Rough figures, taken from calculations and perturbed at random

| crystal | space group | system | functional | result |
|---|---|---|---|---|
| monoclinic HfO2 | - | N_O-Nb_Hf complex | approximate HSE06 hybrid DFT | binding energy (positive if they attract) (N_O(-1) + Nb_Hf(+1) → N_O–Nb_Hf(0)) 0.83 eV |
| alpha-Al2O3 | R-3c | Mg on Al's site next to Ti on Al's site | approximate HSE06 hybrid DFT | binding energy (positive if they attract) (Mg_Al(-1) + Ti_Al(0) → Mg_Al–Ti_Al(-1)) 0.38 eV |
| wurtzite GaN | P63mc | Cd_Ga-Be_i complex | approximate HSE06 hybrid DFT | binding energy (positive if they attract) (between neutral defects) 3.78 eV |